Properties predicted by machine learning (not simulated directly):

With ML-DFT (r2SCAN), we obtain for HfTiO$_4$ (hafnium titanate) in No. 1 an elastic constant (C11) of 320 GPa.

With ML-DFT (r2SCAN), we obtain for ZnRuSbO$_6$ in No. 102 an elastic constant (C11) of 238 GPa.

With ML-DFT (r2SCAN), we obtain for Pd$_3$Cu$_2$ in No. 166 an elastic constant (C11) of 288 GPa.

Calculations on BaHfAs2 in R-3m with ML-r2SCAN+rVV10 yield an elastic constant (C11) of 127 GPa.

With ML-DFT (r2SCAN), we obtain for La$_2$Ag$_4$InSn$_3$ in No. 115 an elastic constant (C11) of 106 GPa.

Calculations on Dy3O2F5 in Pnma with ML-DFT (r2SCAN) yield an elastic constant (C11) of 206 GPa.

Calculations on Sc$_2$OS$_2$ in No. 2 with ML-r2SCAN+rVV10 yield an elastic constant (C11) of 161 GPa.

With ML-DFT (r2SCAN), we obtain for Ir$_8$In$_2$Bi in No. 123 an elastic constant (C11) of 315 GPa.

With ML-DFT (r2SCAN), we obtain for Ba3La3In2Ir2 in P21/m an elastic constant (C11) of 46 GPa.

With ML-DFT (r2SCAN), we obtain for Y$_6$O$_3$Cl$_5$ in No. 12 an elastic constant (C11) of 81 GPa.

Calculations on Pd$_2$N$_2$F in No. 139 with ML-DFT (r2SCAN) yield an elastic constant (C11) of 173 GPa.

With ML-DFT (r2SCAN), we obtain for Sr7Ca21Sc24 in P1 an elastic constant (C11) of 47 GPa.

With ML-DFT (r2SCAN), we obtain for CaLaPt$_2$Zn$_2$ in No. 164 an elastic constant (C11) of 130 GPa.

Calculations on Mg2AlGaAg2Te6 in P21 with ML-r2SCAN+rVV10 and r2SCAN yield an elastic constant (C11) of 63 GPa.

With ML-DFT (r2SCAN), we obtain for Sn$_9$AuIn$_2$ in No. 123 an elastic constant (C11) of 65 GPa.

With ML-r2SCAN+rVV10, we obtain for MnVSe$_3$F in No. 156 an elastic constant (C11) of 105 GPa.

With ML-DFT (r2SCAN), we obtain for Bi$_8$W$_2$Mo in No. 12 an elastic constant (C11) of 86 GPa.

Calculations on Ti$_4$Ni$_2$Pt$_3$ in No. 24 with ML-DFT (r2SCAN) yield an elastic constant (C11) of 273 GPa.

Calculations on C$_{11}$H$_{24}$BrNO$_2$ in No. 2 with ML-r2SCAN+rVV10 yield an elastic constant (C11) of 20 GPa.

Calculations on Sr$_2$Co$_2$Ge in No. 15 with ML-DFT (r2SCAN) yield an elastic constant (C11) of 81 GPa.

With ML-DFT (r2SCAN), we obtain for Y2Os3Ir in R-3m an elastic constant (C11) of 311 GPa.

With ML-DFT (r2SCAN), we obtain for Ba12Mg2ZrGa3 in P1 an elastic constant (C11) of 27 GPa.

With ML-DFT (r2SCAN), we obtain for Au$_4$In$_3$Sn in No. 139 an elastic constant (C11) of 113 GPa.

With ML-r2SCAN+rVV10, we obtain for SrTe2F10 in C2/c an elastic constant (C11) of 55 GPa.